Estimated by a model fitted to DFT

Calculations on the Co_i-Si_i pair in diamond cubic Si (Fd-3m) with ML-predicted HSE06 (remark: shallow levels aren't counted) yield a location of ε(+1/0) above the valence band edge of 0.56 eV.
With ML-predicted HSE06, we obtain for the +3 state of interstitial Pd atoms in rutile GeO2 an activation energy for migration of 1.15 eV.
With ML-predicted HSE06, we obtain for a single Cu interstitial paired with one F atom in place of a host O atom at nearest-neighbour distance in monoclinic HfO2 (P21/c) (remark: shallow levels aren't counted) a transition level for +3/+2 relative to the VBM of 2.07 eV.
With estimated HSE06, we obtain for a single Na interstitial and the Cu interstitial on neighbouring sites in zinc-blende InP a neutral complex dissociation energy of -0.19 eV.
Calculations on Li at a site normally held by Cd and interstitial Ni side by side in zinc-blende CdTe with ML-HSE06 (remark: shallow levels aren't counted) yield a ε(0/-1) − E_V of 0.88 eV.
With estimated HSE06, we obtain for the nearest-neighbour pair of P on the O sublattice and Zr occupying one Si site in α-quartz SiO2 (remark: shallow levels aren't counted) a +1/0 ionization level above the VBM of 3.22 eV.
With ML-predicted HSE06, we obtain for a complex of one Hf atom in place of a host Ga atom and an extra Mn atom between lattice sites at nearest-neighbour separation in wurtzite GaN (P63mc) a binding energy when E_F lies at the conduction band's bottom of 0.34 eV.
Calculations on the interstitial F atom in charge state +1 in 3C-SiC with estimated r2SCAN yield a rate-limiting migration barrier of 2.4 eV.
Calculations on Li on Al's site next to P on O's site in α-Al2O3 with ML-HSE06 (remark: shallow levels aren't counted) yield a transition level for +4/+3 relative to the VBM of 1.04 eV.
Calculations on Re substituting for Hf next to Y on the Zr site in HfZrO4 (Pc) (an ordered alloy) with ML-HSE06 yield a binding energy of the complex formed via Re_Hf(-1) + Y_Zr(-1) → Re_Hf–Y_Zr(-2) of -0.04 eV.
Calculations on Li substituting for Y paired with substitutional Ti on the Y sublattice in bixbyite Y2O3 with estimated HSE06 yield a binding energy (positive if they attract) (between neutral defects) of 3.33 eV.
Calculations on Sb occupying one Sc site and F at a site normally held by O on neighbouring sites in cubic Sc2O3 (Ia-3) with estimated HSE06 yield an energy lowering upon pairing, F_O(+1) + Sb_Sc(-2) → F_O–Sb_Sc(-1) of 1.15 eV.
With ML-predicted HSE06, we obtain for arsenic in place of one oxygen atom paired with substitutional strontium on the magnesium sublattice in rock-salt MgO an equilibrium binding energy at the conduction band's bottom of 0.11 eV.
Calculations on Ru in interstitial configuration in charge state +2 in Ge (Fd-3m) (diamond-cubic) with ML-estimated r2SCAN yield a rate-limiting migration barrier of 0.87 eV.
Calculations on Ti occupying one B site next to Y substituting for B in bulk hexagonal BN with ML-HSE06 (remark: shallow levels aren't counted) yield a (0/-1) level measured from the valence band maximum of 4.41 eV.
With ML-HSE06, we obtain for Zr on Ga's site next to a vacancy of Ga in zinc-blende GaAs a binding energy of the complex formed via Zr_Ga(+1) + v_Ga(-2) → Zr_Ga–v_Ga(-1) of 0.8 eV.